Values estimated by a neural network for real and hypothetical materials (not simulated directly).

Task: estimate the ML model of a learned potential result for Si0.51Ta0.24Al0.25O1.995 glass.
Answer: specific mass 3.50 g/cm³

Task: estimate the ML model of a learned potential result for Ga0.1Ge0.34Se0.52S0.04 glass.
Answer: specific mass 4.53 g/cm³